## GeSnS4 (I-4)
ML-r²SCAN shifted to the HSE06 gap results
predicted onset–gap separation (E<sub>onset</sub> − E<sub>gap</sub>): 0.120 eV

## monoclinic Li<sub>6</sub>ZrTa<sub>2</sub>Se<sub>7</sub>O<sub>2</sub> (Cm)
ML-r²SCAN shifted to the HSE06 gap results
predicted onset–gap separation (E<sub>onset</sub> − E<sub>gap</sub>): 0.183 eV

## Ag4Ti3O8 (R32)
ML-r²SCAN+U shifted to the HSE06 gap results
predicted onset–gap separation (E<sub>onset</sub> − E<sub>gap</sub>): 0.239 eV

## NbF5 (Pnma)
ML-r²SCAN+rVV10 shifted to the HSE06 gap results
predicted onset–gap separation (E<sub>onset</sub> − E<sub>gap</sub>): 0.103 eV

## rhombohedral C<sub>8</sub>H<sub>24</sub>F<sub>6</sub>N<sub>2</sub>V (R-3)
ML-r²SCAN+rVV10 shifted to the HSE06 gap results
predicted onset–gap separation (E<sub>onset</sub> − E<sub>gap</sub>): 2.171 eV

## monoclinic NpIn<sub>3</sub>Ge<sub>4</sub>Br<sub>12</sub> (C2)
ML-r²SCAN+rVV10 shifted to the HSE06 gap results
predicted onset–gap separation (E<sub>onset</sub> − E<sub>gap</sub>): 0.153 eV

## rubidium lithium yttrium chloride RbLi2YCl6 (P21/c, monoclinic)
ML-r²SCAN+rVV10 shifted to the HSE06 gap results
predicted onset–gap separation (E<sub>onset</sub> − E<sub>gap</sub>): 0.078 eV

## monoclinic ScZnIn<sub>5</sub>O<sub>10</sub> (P2<sub>1</sub>/c)
ML-r²SCAN shifted to the HSE06 gap results
predicted onset–gap separation (E<sub>onset</sub> − E<sub>gap</sub>): 0.615 eV

## orthorhombic Rb<sub>2</sub>Pd<sub>2</sub>S<sub>3</sub> (Fmmm)
ML-r²SCAN+rVV10 shifted to the HSE06 gap results
predicted onset–gap separation (E<sub>onset</sub> − E<sub>gap</sub>): 0.361 eV

## tetragonal Na<sub>2</sub>LiTaSe<sub>4</sub> (P-42m)
ML-r²SCAN+rVV10 shifted to the HSE06 gap results
predicted onset–gap separation (E<sub>onset</sub> − E<sub>gap</sub>): 0.201 eV

## tetragonal RbGaF<sub>3</sub> (P4/nmm)
ML-r²SCAN shifted to the HSE06 gap results
predicted onset–gap separation (E<sub>onset</sub> − E<sub>gap</sub>): 0.508 eV

## monoclinic KFeTe<sub>2</sub> (C2/c)
ML-r²SCAN+rVV10 shifted to the HSE06 gap results
predicted onset–gap separation (E<sub>onset</sub> − E<sub>gap</sub>): 0.249 eV